Estimates for ideal, clean interfaces

{"compound": "film of cubic Nb3Al2C(100) on tetragonal VNi3(001)", "method": "estimated r²SCAN+rVV10", "work of interfacial separation [J/m^2]": 4.68}
{"compound": "film of tetragonal YSi2(001) on cubic ScAl3(110)", "method": "estimated r²SCAN+rVV10", "work of interfacial separation [J/m^2]": 2.44}
{"compound": "Ia-3 Pr2O3(100) on Pna21 BiInO3(110)", "method": "estimated r²SCAN+rVV10", "work of interfacial separation [J/m^2]": 1.98}
{"compound": "Pm-3m SrTl(100) on P6/mmm SrPd5(10-10)", "method": "estimated r²SCAN+rVV10", "work of interfacial separation [J/m^2]": 2.85}
{"compound": "film of tetragonal Nb5Te4(100) on cubic Nb3Ge(100)", "method": "estimated r²SCAN+rVV10", "work of interfacial separation [J/m^2]": 1.53}
{"compound": "Im-3m Nb(110) on P63/mmc PdTe(10-10)", "method": "estimated r²SCAN+rVV10", "work of interfacial separation [J/m^2]": 3.06}
{"compound": "film of tetragonal CaMoO4(001) on ferroelectric orthorhombic HfO2(100)", "method": "estimated r²SCAN+rVV10", "work of interfacial separation [J/m^2]": 2.23}
{"compound": "film of orthorhombic ZrPtGe(001) on tetragonal Sr2ZnN2(110)", "method": "estimated r²SCAN+rVV10", "remark": "this method failed a lab check: work of separation", "work of interfacial separation [J/m^2]": 1.71}
{"compound": "Pnma Ir2Si(001) on I-42m NiSi3P4(101)", "method": "estimated r²SCAN+rVV10", "remark": "this method failed a lab check: work of separation", "work of interfacial separation [J/m^2]": 3.32}
{"compound": "film of rock-salt MgO(100) on cubic LaP(100)", "method": "estimated r²SCAN+rVV10", "work of interfacial separation [J/m^2]": 0.57}
{"compound": "film of monoclinic ZrSe3(001) on perovskite YScO3(100)", "method": "estimated r²SCAN+rVV10", "work of interfacial separation [J/m^2]": 0.48}
{"compound": "Pbca ZnAs(010) on Fm-3m CdF2(110)", "method": "estimated r²SCAN+rVV10", "work of interfacial separation [J/m^2]": 0.88}